ML-r²SCAN+rVV10 predicts that I41/amd WB(001) on P4/mmm CuAu(101) (remark: this method failed a lab check) has a work per unit area to separate the interface into two free surfaces of 3.12 J m⁻².

an ML model of a dielectric-dependent hybrid + spin-orbit coupling predicts that the PbZrO3/SrHfO3 interface, coherently strained to (001)-oriented SrZrO3 (remark: this method failed a lab check) has a ΔE_c (SrHfO3 relative to PbZrO3) of 1.72 eV.